cubic iridium(110)/cubic strontium titanate (110) by ML-r²SCAN+rVV10 (remark: this method failed a lab check) → W_sep 1.87 J/m²
Hf₆C₅N in C2/m, (001) surface by ML-DFT-r2SCAN → work function Φ 3.47 eV